ML-r²SCAN gives Au10Hf7 in Cmce, #64 a predicted band gap of 0.00 eV.